Properties predicted by machine learning for possibly hypothetical materials (not calculations):

Rb3InO3 (P63/m)
functional: ML-r2SCAN
remark: without LO-TO splitting
highest phonon wavenumber at q = 0 (without LO–TO splitting): 565 1/cm

Cu4CdCaGe2O8 (P2/c)
functional: ML-r2SCAN
bulk modulus B_0: 127 GPa

bilayer Zn2Al2S5
functional: ML-r²SCAN+rVV10
remark: this method failed a lab check
ideal work of separation: 0.41 J/m^2

PbZr0.75Ti0.25O3/SrZr0.75Ti0.25O3 interface, strained to K0.5Na0.5TaO3 (001)
functional: an ML model of a dielectric-dependent hybrid + SOC
remark: this method failed a lab check
ΔE_v (first layer relative to the second layer): 1.3 eV